These calculated values have been blurred a little, so none is exact

Compound, Space group, System, Theory, Remark, Result
ferroelectric orthorhombic hafnia, -, Zr-Al pair (Zr_Hf–Al_Hf), approximate HSE, -, E_bind for neutral defects (energy cost of separating the pair) 0.31 eV
monoclinic ZrO2, P21/c, Y on Zr's site next to a vacancy of O, approximate HSE, -, E_bind for neutral defects (energy cost of separating the pair) 4 eV
monoclinic IGZO, "P2/m, No. 10", "zinc divacancy (V_Zn–V_Zn), long-range-ordered alloy", approximate HSE, v_Zn–v_Zn(0) can rearrange into a lower defect; v_Zn–v_Zn can rearrange into a lower defect; the host may rearrange around v_Zn(0), E_bind for neutral defects (energy cost of separating the pair) 2.04 eV
gallium nitride, -, N-Sc pair (N_i–Sc_Ga), approximate HSE, -, E_bind for (Sc_Ga-N_i) (q = +1) formed from Sc_Ga (q = 0) + N_i (q = +1) (energy cost of separating the pair) 0.27 eV
β-gallium(III) oxide, -, vacancy-Be pair (V_Ga–Be_Ga), approximate HSE, Be_Ga–v_Ga can rearrange into a lower defect; the host may rearrange around v_Ga(-2); v_Ga can rearrange into a lower defect, E_bind for (Be_Ga-V_Ga) (q = -3) formed from Be_Ga (q = -1) + V_Ga (q = -2) (energy cost of separating the pair) -0.03 eV
silicon, -, C-Sb pair (C_i–Sb_Si), approximate HSE, -, E_bind for (Sb_Si-C_i) (q = +2) formed from Sb_Si (q = +1) + C_i (q = +1) (energy cost of separating the pair) -0.17 eV
rhombohedral perovskite LAO, -, Hf-F pair (Hf_Al–F_O), approximate HSE, -, E_bind for neutral defects (energy cost of separating the pair) -1.02 eV
4H-SiC, P63mc, Si on C's site next to Ti on Si's site, approximate HSE, -, E_bind for (Si_C-Ti_Si) (q = +1) formed from Si_C (q = +1) + Ti_Si (q = 0) (energy cost of separating the pair) 1.06 eV
α-quartz silica, "P3221, No. 154", Zr-S pair (Zr_Si–S_O), approximate HSE, -, E_bind for (S_O-Zr_Si) (q = 0) formed from S_O (q = 0) + Zr_Si (q = 0) (energy cost of separating the pair) 0.35 eV
aluminum nitride, -, Sc-Li pair (Sc_Al–Li_Al), approximate HSE, -, E_bind for Fermi level at the conduction band minimum (energy cost of separating the pair) 0.35 eV